# Approximate values from a learned model (not first-principles results)

ML-r²SCAN shifted to the HSE06 gap run on K4GeO4 (space group P21/c, no. 14) finished: direct optical absorption onset E_onset at 1 μm⁻¹ = 5.06 eV
ML-r²SCAN+rVV10 shifted to the HSE06 gap run on CsC2NH2O2 (space group P-1, no. 2) finished: direct optical absorption onset E_onset at 1 μm⁻¹ = 5.99 eV
ML-r²SCAN+rVV10 shifted to the HSE06 gap run on Cs2RbSn2Br7 (cesium rubidium tin bromide) (space group I4/mmm, no. 139) finished: direct optical absorption onset E_onset at 1 μm⁻¹ = 1.41 eV
ML-r²SCAN+rVV10 shifted to the HSE06 gap run on Ce2SnBr2 (cerium tin bromide) (space group P-3m1, no. 164) finished: direct optical absorption onset E_onset at 1 μm⁻¹ = 1.02 eV